Task: estimate the ML-HSE06 result for monoclinic Y2Cl3 in C2/m, #12.
Answer: estimated band gap 1.3 eV

Q: What does ML-HSE06 give for orthorhombic Er3TlTe2 in Immm, #71 (remark: 4f levels left out)?
A: The estimated band gap is 0.0 eV.

Task: estimate the ML-HSE06 result for orthorhombic InMnBa2P5 in Cmc21, #36.
Answer: estimated band gap 0.1 eV

Q: What does ML-HSE06 give for orthorhombic GaMgON in Pca21, #29?
A: The estimated band gap is 3.5 eV.